Estimates for ideal, clean interfaces

ML-r2SCAN+rVV10 predicts that the tetragonal MoO2(100)/orthorhombic Pd3Te2(110) interface has a work of separation per unit area of 0.62 J/m2. ML-r2SCAN+rVV10 gives Pm-3m SrHg(110) on Ccce AuSn4(001) a work of separation per unit area of 1.57 J/m2. ML-r2SCAN+rVV10 predicts that the hexagonal Be(0001)/cubic Pd16S7(110) interface has a work of separation per unit area of 2.98 J/m2. ML-r2SCAN+rVV10 gives the rock-salt InTe(111)/Ruddlesden-Popper Ba2ZrS4(101) interface (remark: this method failed a lab check: work of separation) a work of separation per unit area of 0.5 J/m2. ML-r2SCAN+rVV10 predicts that the orthorhombic Li2PdO2(011)/cubic C(111) interface has a work of separation per unit area of 0.72 J/m2. ML-r2SCAN+rVV10 gives Pnma BaCu2S2(100) on R-3c Al6Ge5(10-11) a work of separation per unit area of 1.64 J/m2. ML-r2SCAN+rVV10 predicts that the hexagonal PdTe(10-10)/tetragonal Cr5B3(101) interface has a work of separation per unit area of 2.7 J/m2. ML-r2SCAN+rVV10 gives the tetragonal Sr4As2O(101)/SiO2(101) (I-42d) interface a work of separation per unit area of 2.64 J/m2.